These calculated values have been blurred a little, so none is exact

approximate HSE06 gives the C_Al-Zn_Al pair in α-Al2O3 a fixed-charge binding energy for C_Al(-1) + Zn_Al(-1) → C_Al–Zn_Al(-2) of -0.23 eV.